{"compound": "NiS", "space_group": "P42/mmc", "system": "at 300 K", "method": "ML-r²SCAN", "isotopically pure lattice thermal conductivity [W/(m K)]": 46}
{"compound": "Cl3IrTe6", "space_group": "R-3c, no. 167", "system": "300 K", "method": "ML-r²SCAN+rVV10", "isotopically pure lattice thermal conductivity [W/(m K)]": 1.4}